Predictions of a model fitted to DFT for possibly hypothetical materials (not simulated directly)

With ML-r²SCAN, we obtain for TiSe on 6H-SiC(000-1) an interface energy of 1.88 J/m².

Calculations on a PtSn/Ge (100) Schottky junction with ML-r²SCAN yield an interface energy of 0.69 J/m².

With ML-r²SCAN, we obtain for a Cu₂Sb/AlN (0001̄) Schottky junction an interface energy of 1.86 J/m².

With ML-r²SCAN, we obtain for a Hf₂Ni/ZnS (001) Schottky junction an interface energy of -0.35 J/m².

With ML-r²SCAN, we obtain for a ScIn₃/GaSb (100) Schottky junction an interface energy of 0.34 J/m².

With ML-r²SCAN, we obtain for a MnSi/BeTe (110) Schottky junction an interface energy of 2.33 J/m².

Calculations on a NbC/InP (100) Schottky junction with ML-r²SCAN yield an interface energy of 0.65 J/m².

With ML-r²SCAN, we obtain for a Sc₃In/CdZnTe₂ (110) Schottky junction an interface energy of -0.62 J/m².

Calculations on Ca2In on c-BN(001) with ML-r²SCAN yield an interface energy of 3.05 J/m².

Calculations on a LaPt₅/InGaP₂ (001) Schottky junction with ML-r²SCAN yield an interface energy of 0.09 J/m².

With ML-r²SCAN, we obtain for a LaIr₅/GaSb (110) Schottky junction an interface energy of -0.57 J/m².

Calculations on a Ru₂B₃/Ge (100) Schottky junction with ML-r²SCAN yield an interface energy of 1.29 J/m².